Machine-learning estimates, not calculations

Crystal & Symmetry & Case & Theory & Remark & Result \\
\hline
rutile SnO2 & P42/mnm & Sr on Sn's site next to a vacancy of O & ML-estimated HSE06 & - & binding energy E$_b$ for neutral defects (> 0 is attractive) 5.29 eV \\
wurtzite BeO & P6$_3$mc & lanthanum-carbon pair (La$_{\mathrm{Be}}$–C$_{\mathrm{O}}$) & surrogate HSE06 & - & binding energy E$_b$ for (C$_{\mathrm{O}}$–La$_{\mathrm{Be}}$)′ formed from C$_{\mathrm{O}}$′′ + La$_{\mathrm{Be}}^{•}$ (> 0 is attractive) 2.62 eV \\
4H-SiC & P6$_3$mc & vanadium dopant on a silicon site next to a palladium dopant on a silicon site & estimated HSE06 & - & binding energy E$_b$ for Fermi level at the valence band maximum (> 0 is attractive) -0.05 eV \\
zincblende Si$_{0.5}$Ge$_{0.5}$ & F-43m & oxygen-nitrogen pair (O$_{\mathrm{i}}$–N$_{\mathrm{i}}$), alloy in an ordered configuration & ML-estimated HSE06 & - & binding energy E$_b$ for (N$_{\mathrm{i}}$–O$_{\mathrm{i}}$)$^{×}$ formed from N$_{\mathrm{i}}^{×}$ + O$_{\mathrm{i}}^{×}$ (> 0 is attractive) 0.83 eV \\
alpha-quartz GeO$_2$ & P3$_1$21 & hydrogen-scandium pair (H$_{\mathrm{i}}$–Sc$_{\mathrm{Ge}}$) & ML-estimated HSE06 & - & binding energy E$_b$ for (Sc$_{\mathrm{Ge}}$–H$_{\mathrm{i}}$)$^{•}$ formed from Sc$_{\mathrm{Ge}}^{×}$ + H$_{\mathrm{i}}^{•}$ (> 0 is attractive) 0.83 eV \\
monoclinic HfO2 & P21/c & Ni on Hf's site next to Te on O's site & ML-predicted HSE06 & shallow levels aren't counted & (+6/+4) level relative to the valence band maximum 0.49 eV \\
diamond-cubic Ge & Fd-3m & chlorine-tellurium pair (Cl$_{\mathrm{i}}$–Te$_{\mathrm{Ge}}$) & estimated HSE06 & - & binding energy E$_b$ for Fermi level at the conduction band minimum (> 0 is attractive) 0.73 eV \\
zinc-blende CdTe & F-43m & Ag on Cd's site next to Sr on Cd's site & ML-predicted HSE06 & - & binding energy E$_b$ for Fermi level in the middle of the gap (> 0 is attractive) 0.03 eV \\
α-Al$_2$O$_3$ & R-3c & gallium-barium pair (Ga$_{\mathrm{Al}}$–Ba$_{\mathrm{Al}}$) & ML-HSE06 & - & binding energy E$_b$ for (Ba$_{\mathrm{Al}}$–Ga$_{\mathrm{Al}}$)$^{••}$ formed from Ba$_{\mathrm{Al}}^{••}$ + Ga$_{\mathrm{Al}}^{×}$ (> 0 is attractive) 0.28 eV \\
monoclinic ZrO$_2$ & - & chlorine-yttrium pair (Cl$_{\mathrm{i}}$–Y$_{\mathrm{Zr}}$) & surrogate HSE06 & - & binding energy E$_b$ for (Y$_{\mathrm{Zr}}$–Cl$_{\mathrm{i}}$)$^{••}$ formed from Y$_{\mathrm{Zr}}^{×}$ + Cl$_{\mathrm{i}}^{••}$ (> 0 is attractive) 0.89 eV \\
wurtzite GaN & P6$_3$mc & lithium-germanium pair (Li$_{\mathrm{i}}$–Ge$_{\mathrm{Ga}}$) & ML-HSE06 & - & binding energy E$_b$ for (Ge$_{\mathrm{Ga}}$–Li$_{\mathrm{i}}$)$^{••}$ formed from Ge$_{\mathrm{Ga}}^{•}$ + Li$_{\mathrm{i}}^{•}$ (> 0 is attractive) -0.48 eV \\
diamond cubic Si & - & manganese-phosphorus pair (Mn$_{\mathrm{i}}$–P$_{\mathrm{Si}}$) & ML-HSE06 & - & binding energy E$_b$ for Fermi level at the conduction band minimum (> 0 is attractive) 0.38 eV \\